A fitted model's guesses for possibly hypothetical materials (not calculations):

Within ML-HSE06 hybrid DFT, Zr(ClO3)4 (space group P4/n) is found to have a predicted E_gap with SO coupling of 5.5 eV. intermetallic CrNi4 (space group Im-3m) was studied in ML-r2SCAN meta-GGA, where its real part of the dielectric function at 633 nm equals -9. intermetallic Sr2Pt2ZnIn3 (space group Cm) was studied in ML-r2SCAN meta-GGA, where its absorptive part of the interband relative permittivity at 0.75 eV equals 42. Mg2Ga3O5(OH)3 (space group Cmce) was studied in ML-r2SCAN shifted to the HSE06 gap, where its direct contribution to the absorption coefficient at 589 nm equals 0 per μm.